Learned estimates of DFT results for real and hypothetical materials (not simulated directly).

| Formula | Space group | Case | Theory | Remark | Result |
|---|---|---|---|---|---|
| La$_3$Bi$_5$O$_8$I$_8$ | P4mm | - | ML-r2SCAN+rVV10 | - | electron effective mass m* 0.31 m_e |
| BaSn$_5$ | P6/mmm | (10$\bar{1}$0)-oriented surface | ML-r²SCAN | - | electron work function 3.06 eV |
| LiUCr$_4$Ag$_4$Se$_{10}$ | P4/mmm | - | ML-HSE | - | estimated band gap E$_g$ 0.00 eV |
| Sc on AlN(0001) | - | - | ML-r²SCAN | - | interface energy E$_{int}$ -0.86 J/m2 |
| cubic BN | - | substitutional O on the N site ($\mathrm{O_{N}}$), Δμ at the growth limit of lowest defect ΔH$_f$ | ML-r2SCAN with HSE06 band edges | further charges may be stable | midgap formation energy 1.41 eV |
| CoPt8Si2 | Immm | - | ML-r²SCAN | - | G 71 GPa |
| LiBaZnInF$_6$ | F$\bar{4}$3m | (110)-oriented surface | ML-r²SCAN | - | valence band maximum below the vacuum level 5.93 eV |
| melt-quenched amorphous Se-Sc-As (23 at.% Sc and 14 at.% As, balance Se) | - | - | ML-r²SCAN | a learned potential made the glass | static dielectric constant ε$_0$ 15.7 |
| CuCdO$_2$ | C2/c | temperature: 300 K | ML-r2SCAN+U | - | phonon thermal conductivity of the isotopically pure crystal 10.1 W/mK |
| SrTeSe | Cc | temperature: 300 K | ML-r2SCAN+rVV10 | - | phonon thermal conductivity of the isotopically pure crystal 0.86 W/mK |
| Sc$_{10}$AlSi$_9$N$_{20}$ | I$\bar{4}$ | - | ML-r²SCAN | - | G 127 GPa |
| ZrSiSe/single-layer h-BN junction | - | - | ML-r2SCAN+rVV10 with HSE06 band edges | this method failed a lab check | Schottky barrier height for electrons 3.78 eV |
| C$_{18}$H$_{28}$N$_4$O$_2$S$_2$Si | P$\bar{1}$ | - | ML-r2SCAN+rVV10 | - | estimated band gap E$_g$ 3.01 eV |
| Ba3SnCl8 | P2/m | - | ML-r2SCAN+rVV10 | - | m$_h$* 3.6 m_e |
| zinc-blende ZnTe | - | substitutional Li on the Zn site ($\mathrm{Li_{Zn}}$) | ML-HSE | further charges may be stable | (1-/0) defect level above the top of the valence band 0.06 eV |
| Na$_7$Ta$_3$O$_{35}$ | I4mm | - | ML-HSE | - | estimated band gap E$_g$ 2.33 eV |